{"formula": "V3Fe/a-Al2O3 gate stack", "xc": "ML-r2SCAN", "remark": "a learned potential made the glass; this method failed a lab check", "effective work function [eV]": 3.91}
{"formula": "CaxPb1−xHfO3 (x = 0.5)–KTaO3 heterointerface, pseudomorphic on Ba0.5Pb0.5HfO3(001)", "xc": "an ML model of a dielectric-dependent hybrid+SOC", "remark": "this method failed a lab check", "electron barrier from the first layer into the second [eV]": -1.69}